Estimates, from a fitted model

Columns: ML-estimated energy gap [electron volts]; ML-estimated volume per atom [Å³/atom]; ML-estimated highest zone-centre phonon frequency [cm⁻¹]; ML-estimated T_m [K]; ML-estimated bulk modulus [gigapascals]
In0.92AsGa0.08 is 0.48 27 240 1140 60
CsSrInS3 is 3.38 31 340 1301 26
LiCaGaF6 is 10.26 12.1 560 1170 63
CsDyHgSe3 is 2.46 31 220 1269 28
CdBrCl is 5.03 27 220 816 22
Li2MgGeSe4 is 2.34 24 370 1045 38
CaZn2Se3 is 2.83 24 250 1445 51
Ba2P2S5 is 3.16 26 540 1157 29
CeAlSeS2 is 2.18 23 450 1610 59
Fe0.97Cu0.03I2 is 4.55 33 220 844 18
W0.98Zr0.02Se2 is 1.56 20 310 1650 50
Al0.15In0.85As is 0.71 27 340 1210 62
Li6Ga0.05Dy20.95S34Cl is 2.61 21 380 1786 72
TiP2O3F8 is 4.94 13.9 1300 472 15
Ag3As0.3Sb0.7S3 is 1.93 22 350 758 29
La2YClO4 is 5.15 17.7 570 2184 90